Surrogate-model predictions

monoclinic Ni3Sn4(100) on a hexagonal Sc5Si3(0001) substrate by ML-r2SCAN+rVV10 → work per unit area to separate the interface into two free surfaces 3.45 J m⁻²
palladium(111)/magnesium titanate (10−14) interface by ML-r2SCAN+rVV10 (remark: this method failed a lab check: a work of adhesion's change between two substrates) → reversible work per unit area to separate the interface into two free surfaces 1.16 J m⁻²